Estimated by a model fitted to DFT

Task: estimate the ML-r2SCAN+rVV10 result for TiO2(110) [P4_2/mnm] grown on cubic Li2Te(110).
Answer: interface separation energy 0.9 J/m2

Task: estimate the ML-r2SCAN+rVV10 result for cubic CdTe(111)B grown on trigonal CaMg2Bi2(0001).
Answer: interface separation energy 0.9 J/m2

Task: estimate the ML-r2SCAN+rVV10 result for cubic Al(110) grown on hexagonal Hf3Al3C5(0001).
Answer: interface separation energy 2 J/m2

Task: estimate the ML-r2SCAN+rVV10 result for orthorhombic ZrGeTe4(010) grown on cubic Mg2Ge(111).
Answer: interface separation energy 0.4 J/m2

Task: estimate the ML-r2SCAN+rVV10 result for hexagonal TiB2(10-12) grown on cubic TiRu(110).
Answer: interface separation energy 4.5 J/m2

Task: estimate the ML-r2SCAN+rVV10 result for tetragonal Nb5Te4(110) grown on orthorhombic LaRh(001).
Answer: interface separation energy 1.3 J/m2

Task: estimate the ML-r2SCAN+rVV10 result for I4/mcm W5Si3(101) on P63/mmc Er(10-10).
Answer: interface separation energy 3.7 J/m2

Q: What does ML-r2SCAN+rVV10 give for cubic NdZn(110) grown on trigonal AgScSe2(10-12) (remark: this method failed a lab check: work of separation)?
A: The interface separation energy is 1.5 J/m2.

Task: estimate the ML-r2SCAN+rVV10 result for cubic TiRe(110) grown on TiSi2(021) [Cmcm].
Answer: interface separation energy 4.4 J/m2

Q: What does ML-r2SCAN+rVV10 give for cubic YPd3(100) grown on cubic SrPd2(100)?
A: The interface separation energy is 2.8 J/m2.

Q: What does ML-r2SCAN+rVV10 give for tetragonal TiAl(110) grown on tetragonal Ba4Sb2O(001) (remark: this method failed a lab check: work of separation)?
A: The interface separation energy is 0.8 J/m2.

Q: What does ML-r2SCAN+rVV10 give for SiO2(101) [P4_12_12] grown on trigonal MgO2H2(0001)?
A: The interface separation energy is 0.8 J/m2.

Task: estimate the ML-r2SCAN+rVV10 result for hexagonal AlB2(10-11) grown on rhombohedral RbLaS2(0001) (remark: this method failed a lab check: work of separation).
Answer: interface separation energy 0.3 J/m2

Q: What does ML-r2SCAN+rVV10 give for cubic CuI(110) grown on orthorhombic FeSe2(101)?
A: The interface separation energy is 0.3 J/m2.

Q: What does ML-r2SCAN+rVV10 give for tetragonal ZrH2(112) grown on cubic PbF2(110) (remark: this method failed a lab check: work of separation)?
A: The interface separation energy is 1.3 J/m2.

Task: estimate the ML-r2SCAN+rVV10 result for cubic Rb2PbCl6(111) grown on hexagonal YSF(0001).
Answer: interface separation energy 0.4 J/m2

Q: What does ML-r2SCAN+rVV10 give for cubic NdHg(110) grown on hexagonal Hf5Si3(10-10)?
A: The interface separation energy is 2.8 J/m2.

Task: estimate the ML-r2SCAN+rVV10 result for R-3m MoB2(01-12) on P-3m1 Ho2O2Se(01-11) (remark: this method failed a lab check: work of separation).
Answer: interface separation energy 1.6 J/m2

Q: What does ML-r2SCAN+rVV10 give for Pnma Nb2C(100) on P21/m MoTe2(001)?
A: The interface separation energy is 1.8 J/m2.

Task: estimate the ML-r2SCAN+rVV10 result for Immm Nb3B4(101) on F-43m CdTe(110) (remark: this method failed a lab check: work of separation).
Answer: interface separation energy 1.6 J/m2

Task: estimate the ML-r2SCAN+rVV10 result for monoclinic ZrTe3(001) grown on tetragonal Sn(101).
Answer: interface separation energy 0.6 J/m2

Q: What does ML-r2SCAN+rVV10 give for cubic YP(100) grown on cubic HfMo2(100)?
A: The interface separation energy is 2.4 J/m2.

Q: What does ML-r2SCAN+rVV10 give for P63/mcm Hf5Ge3(10-10) on Pm-3m SrTl(110)?
A: The interface separation energy is 2.2 J/m2.

Task: estimate the ML-r2SCAN+rVV10 result for Fm-3m Pd(111) on I-42d AgAlTe2(101) (remark: this method failed a lab check: work of separation).
Answer: interface separation energy 2.2 J/m2

Task: estimate the ML-r2SCAN+rVV10 result for hexagonal ZrB2(11-20) grown on cubic KF(100) (remark: this method failed a lab check: work of separation).
Answer: interface separation energy 0.7 J/m2

Q: What does ML-r2SCAN+rVV10 give for cubic SrMg(111) grown on tetragonal Pd4S(001)?
A: The interface separation energy is 3.4 J/m2.

Task: estimate the ML-r2SCAN+rVV10 result for monoclinic Hf2Te(100) grown on orthorhombic Sc2S3(001) (remark: this method failed a lab check: work of separation).
Answer: interface separation energy 1.1 J/m2

Task: estimate the ML-r2SCAN+rVV10 result for hexagonal MoC(11-20) grown on hexagonal BaNiO3(11-20) (remark: this method failed a lab check: work of separation).
Answer: interface separation energy 2 J/m2

Task: estimate the ML-r2SCAN+rVV10 result for Cmcm ZrTe5(021) on P6/mmm YSi2(10-11).
Answer: interface separation energy 0.8 J/m2

Q: What does ML-r2SCAN+rVV10 give for tetragonal AgGaSe2(101) grown on tetragonal CuInSe2(101)?
A: The interface separation energy is 0.7 J/m2.

Task: estimate the ML-r2SCAN+rVV10 result for tetragonal Zr3Te(110) grown on tetragonal BaNb7O9(001).
Answer: interface separation energy 2.5 J/m2

Task: estimate the ML-r2SCAN+rVV10 result for Os(0001) on a Mo-ended rhombohedral MoB2-type MoB2(0001) substrate (remark: this method has passed no lab check, and failed one on pairs that react).
Answer: work of interfacial separation per unit area 5.7 J/m2